Properties predicted by machine learning for real and hypothetical materials.

At the ML model of a dielectric-dependent hybrid with spin–orbit coupling level, the PbHfO₃/Ba₀.₅Sr₀.₅ZrO₃ interface, strained to BaZr₀.₇₅Hf₀.₂₅O₃ (001) (remark: this method failed a lab check) shows a conduction-band edge of the second layer above that of the first layer of 1.03 eV.